Machine-learning estimates, not calculations

Task: estimate the ML-HSE result for Br hopping between interstitial positions in polar orthorhombic HfO₂ (+3 charge state).
Answer: migration barrier 1.66 eV

Q: What does ML-HSE give for Hf on Ga's site next to interstitial vanadium (V, which isn't a vacancy) in wurtzite GaN in P63mc?
A: The binding energy of the complex (positive means attraction) for neutral pair from neutral constituents is 0.59 eV.